Machine-learning estimates for real and hypothetical materials:

Task: estimate the ML-DFT-r2SCAN result for MnPd8Sn2 (C2/m, #12).
Answer: lightness in the CIE L*a*b* color space 80.4

Q: What does ML-DFT-r2SCAN give for Si2Sn2BiPd2 (Pc, #7)?
A: The lightness in the CIE L*a*b* color space is 83.6.

Task: estimate the ML-DFT-r2SCAN result for Y2RhAl4Mg2 (I4/mmm, #139).
Answer: lightness in the CIE L*a*b* color space 78.4

Task: estimate the ML-DFT-r2SCAN result for YIr2Si (P63/mmc, #194).
Answer: lightness in the CIE L*a*b* color space 79.9

Q: What does ML-DFT-r2SCAN give for La2Y3Al7Ni6PdAu7 (P2/m, #10)?
A: The lightness in the CIE L*a*b* color space is 77.7.

Q: What does ML-DFT-r2SCAN give for SrLaIn2 (Fm-3m, #225)?
A: The lightness in the CIE L*a*b* color space is 84.5.

Q: What does ML-DFT-r2SCAN give for Zr3Cu4Zn2 (P-3m1, #164)?
A: The lightness in the CIE L*a*b* color space is 76.5.

Task: estimate the ML-DFT-r2SCAN result for Y10In2CoIr3Pd8 (P4/mmm).
Answer: lightness in the CIE L*a*b* color space 74.6

Q: What does ML-DFT-r2SCAN give for Mo3PS3 (I4132, #214)?
A: The lightness in the CIE L*a*b* color space is 72.5.

Task: estimate the ML-DFT-r2SCAN result for Au2PtSn2 (P-1, #2).
Answer: lightness in the CIE L*a*b* color space 84.8

Task: estimate the ML-DFT-r2SCAN result for Ca3NiAg2In3 (Cm, #8).
Answer: lightness in the CIE L*a*b* color space 82.2

Task: estimate the ML-DFT-r2SCAN result for Nb2WCa (P42/mmc).
Answer: lightness in the CIE L*a*b* color space 80.0

Q: What does ML-DFT-r2SCAN give for Sr2CuNb4Ge3 (P-4m2, #115)?
A: The lightness in the CIE L*a*b* color space is 75.3.

Q: What does ML-DFT-r2SCAN give for La2Zr2Sn2N (I4/mmm)?
A: The lightness in the CIE L*a*b* color space is 72.6.

Task: estimate the ML-DFT-r2SCAN result for Ba3GaV2O9 (P-3m1).
Answer: lightness in the CIE L*a*b* color space 53.8

Q: What does ML-DFT-r2SCAN give for Zr4Mn3Ir (P2/m, #10)?
A: The lightness in the CIE L*a*b* color space is 79.0.

Q: What does ML-DFT-r2SCAN give for Ca4Pd3Si (Pmm2)?
A: The lightness in the CIE L*a*b* color space is 76.0.

Q: What does ML-DFT-r2SCAN give for SrAuInAl2 (Imm2, #44)?
A: The lightness in the CIE L*a*b* color space is 80.1.

Task: estimate the ML-DFT-r2SCAN result for Rh2MnCa (Fm-3m, #225).
Answer: lightness in the CIE L*a*b* color space 78.2

Task: estimate the ML-DFT-r2SCAN result for Zr3LaZn4 (P4/mmm).
Answer: lightness in the CIE L*a*b* color space 79.1

Q: What does ML-DFT-r2SCAN give for Y3PrAs4 (Cmmm, #65)?
A: The lightness in the CIE L*a*b* color space is 66.1.

Task: estimate the ML-r2SCAN+rVV10 result for Y6InSi2Te3 (C2/m, #12).
Answer: lightness in the CIE L*a*b* color space 65.5

Task: estimate the ML-DFT-r2SCAN result for Mg2Pt5Mo (Pbam, #55).
Answer: lightness in the CIE L*a*b* color space 84.7

Q: What does ML-DFT-r2SCAN give for Sr2MgScTe4 (P2/m, #10)?
A: The lightness in the CIE L*a*b* color space is 53.0.

Q: What does ML-DFT-r2SCAN give for VFeRuHf (Pmmm, #47)?
A: The lightness in the CIE L*a*b* color space is 78.9.

Q: What does ML-DFT-r2SCAN give for Y2MgZnCu4Ir4 (I-4m2)?
A: The lightness in the CIE L*a*b* color space is 80.8.

Q: What does ML-r2SCAN+U give for Ni2Ag3PdO6 (I4/mmm)?
A: The lightness in the CIE L*a*b* color space is 59.7.

Q: What does ML-DFT-r2SCAN give for YTiGaFeNiIr3 (F-43m, #216)?
A: The lightness in the CIE L*a*b* color space is 78.1.

Task: estimate the ML-DFT-r2SCAN result for Mn5Rh6As (Immm).
Answer: lightness in the CIE L*a*b* color space 77.3

Task: estimate the ML-DFT-r2SCAN result for Ti3NiIr2Sb2Al (Amm2).
Answer: lightness in the CIE L*a*b* color space 77.6

Task: estimate the ML-DFT-r2SCAN result for IrAuGa4 (I41/amd).
Answer: lightness in the CIE L*a*b* color space 81.4

Q: What does ML-DFT-r2SCAN give for Y2PtSb2 (Immm, #71)?
A: The lightness in the CIE L*a*b* color space is 72.1.